Estimates, from a fitted model

# ML-estimated band gap [eV]; ML-estimated thermal conductivity [W/(cm K)]
Sr2ErMoS6 | 1.06 0.010
Na6Sb8Sn5Se25 | 1.30 0.0070
RbAlGeO4 | 5.98 0.027
CsGeZnCl5 | 4.32 0.0054
CdS0.92O0.08F0.06 | 2.31 0.031
In0.96Ga0.04Sb (F-43m) | 0.21 0.076
Ni0.85Cu0.15BiO3 (P-1) | 1.25 0.025
NaEr(AsS3)2 | 2.17 0.009
AgHg0.98Cd0.02PS4 | 2.43 0.0056
In0.9Al0.1As0.9P0.1 | 0.71 0.060
Na3WFO4 | 5.07 0.018
Y0.995Eu0.005AsS4 | 2.44 0.023
SRhCl | 1.29 0.12
K3Al3Si7Se20 | 3.01 0.008
Cs1.7Rb0.3ZnGe3Se8 | 2.32 0.0060
Hg3TeSe4Cs | 1.68 0.0026